Q: What does ML-r2SCAN+rVV10 on a learned potential's paths give for V<sub>As</sub> migration in Mg<sub>3</sub>Al<sub>2</sub>As<sub>4</sub> [No. 42] (ion charge: -3, path: the easiest)?
A: The migration barrier is 1.03 eV.

Q: What does ML-r2SCAN on a learned potential's paths give for V<sub>O</sub> migration in Ba<sub>3</sub>CaTi<sub>4</sub>O<sub>12</sub> [No. 107] (ion charge: -2, path: the easiest)?
A: The migration barrier is 0.54 eV.